Surrogate-model predictions for possibly hypothetical materials (not calculations)

formula, space group, system, theory, remark, result
(101̄) triclinic Ag₂CdGeSeTe₃ surface, P1, -, ML-DFT (r2SCAN), -, surface energy per unit area 0.27 J m-2
monoclinic In₃Te₂S₂, C2/m, -, ML-DFT (r2SCAN), without LO-TO splitting, highest optical phonon frequency at Γ 256 1/cm
MnAl2Os8Rh3, P4212, (100) surface, ML-DFT (r2SCAN), -, work function Φ 4.74 eV
orthorhombic Pd₂HfGe, Cmcm, -, ML-DFT (r2SCAN), -, estimated E_g 0.00 eV
non-crystalline zirconium-yttrium (79 at.% Zr and 21 at.% Y), -, -, ML-DFT (r2SCAN), a learned potential made the glass, density ρ 6.01 g/cm^3
Ta₂Se contact to ML h-BN, -, -, ML-r2SCAN+rVV10, -, energy per unit area to separate the interface into unrelaxed slabs 0.30 J m-2
monoclinic LaY₂As₂PO₁₂, P2₁/c, -, ML-DFT (r2SCAN), -, modulus of rigidity 45.8 GPa
tetragonal Sc₃HfRh₁₂, P4/mmm, -, ML-DFT (r2SCAN), -, enthalpy of formation -0.67 eV/atom